Values estimated by a neural network for materials that may not exist.

With ML-r2SCAN, we obtain for AuTm$_{3}$ in Pnma, orthorhombic a plasma energy in r2SCAN of 1.7 eV.

With ML-r2SCAN with HSE06 band edges, we obtain for a vanadium dopant on a Ta site in thoreaulite (Ta$_{2}$SnO$_{6}$) (remark: further charges may be stable) a transition level above valence band (0/-1) of 1.2 eV.

Calculations on the MnPt(001)/CaZnF$_{4}$(001) contact with ML-r2SCAN+rVV10 with HSE06 band edges (remark: this method failed a lab check) yield an electron barrier of 1.9 eV.

With ML-HSE06, we obtain for the Sb$_{i}$ defect in indium antimonate in C2, monoclinic (remark: further charges may be stable) a transition level above valence band (0/-1) of 3.2 eV.

With ML-r2SCAN+rVV10, we obtain for the (210) facet of cesium pentafluorotellurate(IV) in Pnma, orthorhombic a surface energy of 0.2 J/m2.

Calculations on Zn$_{2}$Cu$_{2}$O$_{3}$ in Pc, monoclinic with ML-r2SCAN yield a formation energy of -1.1 eV/atom.

Calculations on Fe$_{3}$Li$_{3}$K$_{2}$Ge$_{6}$O$_{19}$ in P-1, triclinic with ML-r2SCAN yield a hole mass of 14 m_e.

Calculations on ML PbI$_{2}$ in contact with W(110) with ML-r2SCAN+rVV10 yield a unrelaxed work of separation of 2.0 J/m².

Calculations on a neutral Ca-site vacancy in CaMgNiF₆ in P-31c (Ca-rich conditions) with ML-r2SCAN+U yield a formation energy of 13.9 eV.

Calculations on Ca3H8Ga in P3m1 with ML-r2SCAN yield an estimated band gap of 0.1 eV.

With ML-r2SCAN+rVV10 with HSE06 band edges, we obtain for the TaAs(001)/tetragonal ZrO$_{2}$(100) contact (remark: this method failed a lab check) an electron barrier of 1.0 eV.

Calculations on Fe$_{8}$ScYP$_{4}$ in C2/m, monoclinic with ML-r2SCAN yield a plasma frequency of 2.1 eV.